A fitted model's guesses for materials that may not exist (not calculations)

compound	symmetry	functional	remark	predicted band gap [eV]
Lu$_{2}$NPtZn	P4/mmm, tetragonal	ML-DFT (r2SCAN)	-	0.00
Al$_{2}$NbO$_{15}$V$_{6}$	P$\bar{1}$, triclinic	ML-r2SCAN+rVV10	-	0.09
Be$_{5}$N$_{4}$Na$_{2}$	I$\bar{4}$2m, tetragonal	ML-DFT (r2SCAN)	-	2.86
orthorhombic Pr$_2$Mn$_2$Cu$_2$Ni$_5$Os$_2$Pd	Cmm2	ML-DFT (r2SCAN)	4f levels left out	0.00